# Approximate values from a learned model for materials that may not exist (not calculations)

With ML-r2SCAN, we obtain for Mg4Hf3N7 (space group R3) an intrinsic resistivity at 300 K of 61 μΩ·cm.
Calculations on Ta11MoSi24 (space group C2) with ML-PBEsol with spin–orbit coupling yield an intrinsic resistivity at 300 K of 43.8 μΩ·cm.
With ML-r2SCAN, we obtain for PtAsSe (space group P4/nmm) an intrinsic resistivity at 300 K of 52 μΩ·cm.
With ML-PBEsol, we obtain for Mn2Rh (space group Pnnm) an intrinsic resistivity at 300 K of 37.3 μΩ·cm.
With ML-r2SCAN, we obtain for Sr2In13Co3Au (space group P4/mmm) an intrinsic resistivity at 300 K of 26.8 μΩ·cm.
With ML-r2SCAN, we obtain for Ra5La4Y4Cd5Te2 (space group Pmm2) an intrinsic resistivity at 300 K of 159 μΩ·cm.
Calculations on Sc8In4Sb2As3 (space group Pmm2) with ML-r2SCAN yield an intrinsic resistivity at 300 K of 42.7 μΩ·cm.
With ML-r2SCAN, we obtain for ZrSc9Be5Ga (space group I-4) an intrinsic resistivity at 300 K of 149 μΩ·cm.
Calculations on Nb4In2Ni2C3 (space group P-3m1) with ML-PBEsol yield an intrinsic resistivity at 300 K of 32.9 μΩ·cm.
With ML-r2SCAN, we obtain for VAlB (space group Cmcm) an intrinsic resistivity at 300 K of 19.0 μΩ·cm.
With ML-r2SCAN, we obtain for Ba3InTi2O9 (space group P-3m1) an intrinsic resistivity at 300 K of 76 μΩ·cm.
Calculations on Y5Al2 (space group C2/c) with ML-r2SCAN yield an intrinsic resistivity at 300 K of 194 μΩ·cm.